P-6m2 WC(11-20) on P-3m1 Ge2Sb2Te5(0001); ML-r2SCAN+rVV10 with HSE06 band edges (remark: this method failed a lab check); n-type SBH: 0.05 eV